These calculated values have been blurred a little, so none is exact

Within approximate HSE06, the nearest-neighbour pair of the Mg-on-Hf substitution and W at a site normally held by Hf in monoclinic HfO2 (space group P21/c) is found to have a 0/-1 thermodynamic level (from VBM) of 3.03 eV.